Within ML-DFT-r2SCAN, TaLa2Zn (P4/mnc, tetragonal) is found to have a stiffness matrix element C66 of 32.1 GPa.
melt-quenched amorphous lanthanum tantalum oxide (Ta/(La+Ta) = 0.37) was studied in ML-r²SCAN+rVV10 (remark: a learned potential made the glass), where its avg. bond length equals 2.334 Å.